Formula; Space group; Case; Functional; Remark; Result
Ta5Ti2Nb4Mo3W6(211) slab; Fm-3m; -; ML-r²SCAN; -; work function 4.0 eV
Mn2VO3(PO4); Cm; (20-1) surface, from the bulk band edges; ML-HSE06; -; ionization potential 7.1 eV
amorphous Sb42Al6As17Te35; -; -; ML-r2SCAN+rVV10; a learned potential made the glass; formation energy 0.0 eV/atom
Sc2Cu4ZnGe3; R3m; -; ML-r²SCAN; -; shear modulus 53 GPa
CuZn2InS4; I-42m; Li substitutional on Zn (Li(Zn)), growth conditions most conducive to defect formation; ML-r2SCAN with HSE06 band edges; further charges may be stable; formation energy with Fermi level in mid gap 0.1 eV
F-43m ZnTe(110) on top of Pnma BaCl2(100); -; -; ML-r2SCAN+rVV10 with HSE06 band edges; -; valence offset (film less substrate) 3.2 eV
Pm-3m NbRh3(100)/P-3m1 SrMg2N2(0001) Schottky contact; -; -; ML-r2SCAN+rVV10 with HSE06 band edges; this method failed a lab check; electron barrier 1.3 eV
P4_2/mnm RuO2(110)/Fd-3m C(100) stack; -; -; ML-r2SCAN+rVV10; this method failed a lab check; work of separation 3.5 J/m²